Rough figures, taken from calculations and perturbed at random.

Approximate DFT-HSE06 predicts the pairing energy (neutral pair from neutral constituents, energy cost of separating the pair) for the niobium–vacancy complex (Nb_W–v_W) in 2H-WS2 (P6_3/mmc) to be about 0.21 eV.
The approximate DFT-HSE06 data give the pairing energy (neutral pair from neutral constituents, energy cost of separating the pair) for the nitrogen–zinc complex (N_O–Zn_Sn) in rutile SnO2 (P4_2/mnm) as 1.94 eV.
In approximate DFT-HSE06, the pairing energy (neutral pair from neutral constituents, energy cost of separating the pair) associated with the scandium–vacancy complex (Sc_Hf–v_O) in orthorhombic HfO2 (Pca2_1) is about 3.6 eV.
Here the pairing energy (neutral pair from neutral constituents, energy cost of separating the pair) for Si on In's site next to Si on In's site in zinc-blende InP (F-43m) is given by approximate DFT-HSE06 as -0.41 eV.
Method: approximate DFT-HSE06; property: pairing energy (neutral pair from neutral constituents, energy cost of separating the pair); structure: the germanium–yttrium complex (Ge_Al–Y_Al) in wurtzite AlN (P6_3mc); value: 0.01 eV.
Entry for Zn on Si's site next to interstitial Si in diamond cubic Si (Fd-3m) (remark: Zn_Si–Si_i(0) has rearranged away from the named sites): approximate DFT-HSE06 pairing energy (neutral pair from neutral constituents, energy cost of separating the pair) = 4.0 eV.
The pairing energy (neutral pair from neutral constituents, energy cost of separating the pair) obtained with approximate DFT-HSE06 for C on Si's site next to F on O's site in alpha-quartz SiO2 (P3221) (remark: the host may rearrange around F_O(0)) is about 2.75 eV.
Result for a vacancy of Ge next to a vacancy of Si in zinc-blende SiGe (F-43m, an ordered alloy) (remark: v_Ge–v_Si(0) can rearrange into a lower defect; v_Ge–v_Si can rearrange into a lower defect; v_Ge(0) can rearrange into a lower defect), approximate DFT-HSE06 level, pairing energy (neutral pair from neutral constituents, energy cost of separating the pair): about 2.0 eV.
Going by approximate DFT-HSE06, the pairing energy (neutral pair from neutral constituents, energy cost of separating the pair) for the aluminum–carbon complex (Al_Ga–C_N) in hexagonal GaN should be about -0.22 eV.
Result for the tellurium–hydrogen complex (Te_Si–H_i) in diamond cubic Si (Fd-3m), approximate DFT-HSE06 level, pairing energy (neutral pair from neutral constituents, energy cost of separating the pair): about 2.06 eV.
The short answer is that the approximate DFT-HSE06 pairing energy (neutral pair from neutral constituents, energy cost of separating the pair) for the hydrogen–hydrogen complex (H_i–H_i) in zinc-blende BN is about 3.59 eV.
Q: What is the approximate DFT-HSE06 pairing energy (neutral pair from neutral constituents, energy cost of separating the pair) for the fluorine–gallium complex (F_O–Ga_Zn) in wurtzite ZnO (P6_3mc)? A: -0.77 eV.
For the pairing energy (neutral pair from neutral constituents, energy cost of separating the pair) for the arsenic–nitrogen complex (As_C–N_C) in cubic diamond (C), the approximate DFT-HSE06 value is 2.7 eV.
For the germanium–zinc complex (Ge_Si–Zn_Si) in diamond cubic Si (Fd-3m), approximate DFT-HSE06 gives the pairing energy (neutral pair from neutral constituents, energy cost of separating the pair) as -0.12 eV.
With exchange and correlation described by approximate DFT-HSE06, the pairing energy (neutral pair from neutral constituents, energy cost of separating the pair) for the boron–hydrogen complex (B_Be–H_i) in wurtzite BeO is about 4.58 eV.
Our approximate DFT-HSE06 estimate of the pairing energy (neutral pair from neutral constituents, energy cost of separating the pair) for Si on Ga's site next to interstitial H in beta-Ga2O3 (C2/m) is about 0.28 eV.
Estimated pairing energy (neutral pair from neutral constituents, energy cost of separating the pair) for In on Si's site next to Pt on Si's site in diamond cubic Si (Fd-3m) (approximate DFT-HSE06): 1.28 eV.
